La4Zn3Si5 (space group P-6m2) | ML-DFT (r2SCAN) | bulk resistivity at room temperature: 59 μΩ·cm
GaTiN2 (space group R3m) | ML-DFT (r2SCAN) | bulk resistivity at room temperature: 41.4 μΩ·cm
Y5Sb3 (space group P4/mmm) | ML-DFT (PBEsol) | bulk resistivity at room temperature: 43.4 μΩ·cm
Ca2CoGa8 (space group P4/mmm) | ML-DFT (r2SCAN) | bulk resistivity at room temperature: 22.5 μΩ·cm
BaNi (space group Cmcm) | ML-DFT (r2SCAN) | bulk resistivity at room temperature: 48 μΩ·cm
Y5Pt2As (space group I4/mcm) | ML-DFT (r2SCAN) | bulk resistivity at room temperature: 156 μΩ·cm
SrMg2Au (space group Cmcm) | ML-DFT (r2SCAN) | bulk resistivity at room temperature: 18.5 μΩ·cm
Mn5CoB3PbW3 (space group Pnma) | ML-DFT (r2SCAN) | bulk resistivity at room temperature: 84 μΩ·cm
HfNb7Ge40 (space group P-1) | ML-DFT (r2SCAN) | bulk resistivity at room temperature: 113 μΩ·cm
SnC6H (space group P-6m2) | ML-DFT (r2SCAN) | bulk resistivity at room temperature: 8.9 μΩ·cm
Cr4Si7 (space group I4/mmm) | ML-DFT (r2SCAN) | bulk resistivity at room temperature: 49 μΩ·cm
Zr3Cu2Si2Ge2Pd2 (space group P6322) | ML-DFT (r2SCAN) | bulk resistivity at room temperature: 56 μΩ·cm
NiRu5 (space group P-62m) | ML-DFT (r2SCAN) | bulk resistivity at room temperature: 22.3 μΩ·cm
ErPdTi (space group Pnma) | ML-DFT (r2SCAN) | bulk resistivity at room temperature: 100 μΩ·cm
Ga7Ag (space group Pmmm) | ML-DFT (r2SCAN) | bulk resistivity at room temperature: 11.8 μΩ·cm
Sc5Hf2B13 (space group Pm) | ML-DFT (r2SCAN) | bulk resistivity at room temperature: 16.1 μΩ·cm
V4GaGeC2 (space group P-6m2) | ML-DFT (r2SCAN) | bulk resistivity at room temperature: 24.3 μΩ·cm
hexagonal Mo5Si3 | ML-DFT (PBEsol) | bulk resistivity at room temperature: 78 μΩ·cm
YRhGe3 (space group I4mm) | ML-DFT (r2SCAN) | bulk resistivity at room temperature: 31.9 μΩ·cm
CaMgSi (space group P4/nmm) | ML-DFT (r2SCAN) | bulk resistivity at room temperature: 82 μΩ·cm
Ca6Si3GeBi2 (space group P4/nmm) | ML-DFT (PBEsol) | bulk resistivity at room temperature: 43.3 μΩ·cm
PtAu3 (space group P42/mnm) | ML-DFT (r2SCAN) | bulk resistivity at room temperature: 5.6 μΩ·cm
Sc5NSb3 (space group P63/mcm) | ML-PBEsol + SOC | bulk resistivity at room temperature: 110 μΩ·cm
Zr2FeN (space group P21/m) | ML-DFT (r2SCAN) | bulk resistivity at room temperature: 76 μΩ·cm
La4AsIrPt9Se8 (space group Cm) | ML-DFT (r2SCAN) | bulk resistivity at room temperature: 98 μΩ·cm
Al2TiN2 (space group Immm) | ML-DFT (PBEsol) | bulk resistivity at room temperature: 18.1 μΩ·cm
Ce3MgTe (space group Pm-3m) | ML-DFT (r2SCAN) | bulk resistivity at room temperature: 49 μΩ·cm
CsCu7Sn8 (space group P-3m1) | ML-DFT (r2SCAN) | bulk resistivity at room temperature: 19.1 μΩ·cm
F2Cu9Al8 (space group R-3m) | ML-DFT (r2SCAN) | bulk resistivity at room temperature: 11.9 μΩ·cm
LaCoIn4 (space group Cmcm) | ML-DFT (PBEsol) | bulk resistivity at room temperature: 33.6 μΩ·cm
LaMgNb2 (space group I41/amd) | ML-DFT (r2SCAN) | bulk resistivity at room temperature: 90 μΩ·cm
FePd5 (space group Cmmm) | ML-DFT (PBEsol) | bulk resistivity at room temperature: 5.3 μΩ·cm